- Mg1 Nd2 O4 [P1]: ML-r²SCAN+U shifted to the HSE06 gap refractive index in the long-wavelength limit 1.95
- Sn3(IO3)2Cl4 [C2/c]: ML-r²SCAN shifted to the HSE06 gap + SOC refractive index in the long-wavelength limit 2.04
- silver cobalt oxide [R$\bar{3}$m]: ML-r²SCAN shifted to the HSE06 gap refractive index in the long-wavelength limit 2.70
- Bi1 Fr1 O8 Te2 [R$\bar{3}$]: ML-r²SCAN shifted to the HSE06 gap refractive index in the long-wavelength limit 1.89
- Al1 K2 Np1 O6 [I4mm]: ML-r²SCAN shifted to the HSE06 gap refractive index in the long-wavelength limit 1.96
- Mn3 Mo3 O20 S2 Sn2 [I4$_1$/a]: ML-r²SCAN+U shifted to the HSE06 gap refractive index in the long-wavelength limit 2.03
- Cs3 K1 Mn4 O16 [Amm2]: ML-r²SCAN+U+rVV10 shifted to the HSE06 gap refractive index in the long-wavelength limit 1.89
- C$_4$H$_8$ClCuOSc [P2$_1$/c]: ML-r²SCAN+rVV10 shifted to the HSE06 gap refractive index in the long-wavelength limit 1.77